Learned estimates of DFT results for real and hypothetical materials (not calculations).

When amorphous YSiOx (Y:Si = 69:31) is calculated with an ML model of a learned potential, the ρ_mass is 4.44 g/cm³.
We ran an ML model of a learned potential on amorphous AlSiScTiOx (Al:Si:Sc:Ti = 43:24:22:11) and found that its ρ_mass is 2.98 g/cm³.
We ran an ML model of a learned potential on amorphous silicon scandium titanium oxide (Sc/(Si+Sc+Ti) = 0.18, Ti/(Si+Sc+Ti) = 0.06) and found that its ρ_mass is 2.39 g/cm³.
When amorphous GeTe (atomic ratio Ge:Te = 25:75) is calculated with an ML model of a learned potential, the ρ_mass is 5.33 g/cm³.
We ran an ML model of a learned potential on amorphous Si73Sc27 oxynitride with 7% N and found that its ρ_mass is 2.61 g/cm³.
We ran an ML model of a learned potential on amorphous Mg–As–Te–Se (16 at.% Mg, 37 at.% As, 19 at.% Te and 28 at.% Se) and found that its ρ_mass is 4.46 g/cm³.
We ran an ML model of a learned potential on amorphous Sb20Ga20Te48Se12 and found that its ρ_mass is 5.46 g/cm³.
When amorphous Ge–As–S (20 at.% Ge, 19 at.% As and 61 at.% S) is calculated with an ML model of a learned potential, the ρ_mass is 2.74 g/cm³.